Machine-learning estimates, not calculations

{"formula": "hexagonal NbB2(0001) grown on orthorhombic Ni3B(010)", "xc": "ML-predicted r2SCAN+rVV10", "work of separation [J/m²]": 5.58}
{"formula": "rhombohedral KErTe2(10-14) grown on rhombohedral KLaTe2(01-12)", "xc": "ML-predicted r2SCAN+rVV10", "work of separation [J/m²]": 0.48}
{"formula": "Fm-3m Ba2MgWO6(100) on P-4m2 InGaAs2(001) [zincblende (100)]", "xc": "ML-predicted r2SCAN+rVV10", "work of separation [J/m²]": 1.46}
{"formula": "Fm-3m Ir2P(111) on P63/mcm Zr5Al3C(10-11)", "xc": "ML-predicted r2SCAN+rVV10", "work of separation [J/m²]": 4.03}
{"formula": "tetragonal Ta5Ge3(110) grown on MAX-phase Ti2AlN(0001)", "xc": "ML-predicted r2SCAN+rVV10", "work of separation [J/m²]": 4.96}
{"formula": "orthorhombic CaAg(001) grown on rhombohedral KNdS2(0001)", "xc": "ML-predicted r2SCAN+rVV10", "remark": "this method failed a lab check: work of separation", "work of separation [J/m²]": 0.36}
{"formula": "Pm-3m ThTe(111) on I4/mmm Na2HgO2(001)", "xc": "ML-predicted r2SCAN+rVV10", "remark": "this method failed a lab check: work of separation", "work of separation [J/m²]": 2.33}
{"formula": "hexagonal Li3P(0001) grown on cubic SrF2(111)", "xc": "ML-predicted r2SCAN+rVV10", "work of separation [J/m²]": 0.97}
{"formula": "hexagonal Ta3AlC2(0001) grown on hexagonal PtSb(10-10)", "xc": "ML-predicted r2SCAN+rVV10", "work of separation [J/m²]": 3.07}
{"formula": "hexagonal Ti(10-10) grown on orthorhombic Ru2Si(001)", "xc": "ML-predicted r2SCAN+rVV10", "work of separation [J/m²]": 5.4}
{"formula": "fcc Ag(111) grown on cubic Th3P4(110)", "xc": "ML-predicted r2SCAN+rVV10", "remark": "this method failed a lab check: work of separation", "work of separation [J/m²]": 1.47}
{"formula": "hexagonal Re(0001) grown on rhombohedral MoB2(10-11)", "xc": "ML-predicted r2SCAN+rVV10", "work of separation [J/m²]": 5.22}
{"formula": "hexagonal TaSi2(0001) grown on tetragonal AlGaAs2(001) [zincblende (100)]", "xc": "ML-predicted r2SCAN+rVV10", "remark": "this method failed a lab check: work of separation", "work of separation [J/m²]": 1.76}
{"formula": "F-43m ScNiBi(100) on Pnma PbCl2(100)", "xc": "ML-predicted r2SCAN+rVV10", "work of separation [J/m²]": 0.99}
{"formula": "B2 TiRe(100) grown on cubic Nb3Pt(110)", "xc": "ML-predicted r2SCAN+rVV10", "work of separation [J/m²]": 5.55}
{"formula": "I4/mmm MoSi2(101) on Cmcm Pd3S(111)", "xc": "ML-predicted r2SCAN+rVV10", "work of separation [J/m²]": 3.59}